Estimates from a network trained on simulations for materials that may not exist (not simulated directly).

[ML-r2SCAN] tetragonal CdBaSeF [P4/nmm, No. 129], (112)-oriented surface, from the bulk band edges: E_vac − E_VBM = 3.5 eV
[ML-HSE06] monoclinic AlAcN2 [P2_1/c, No. 14], (010)-oriented surface, from the bulk band edges: E_vac − E_VBM = 3.3 eV
[ML-r2SCAN] orthorhombic CdSrSiSe4 [Ama2, No. 40], (010)-oriented surface, from the bulk band edges: E_vac − E_VBM = 4.9 eV
[ML-r2SCAN+rVV10] orthorhombic CuLaCaSe3 [Cmcm, No. 63], (001)-oriented surface, from the bulk band edges: E_vac − E_VBM = 5.3 eV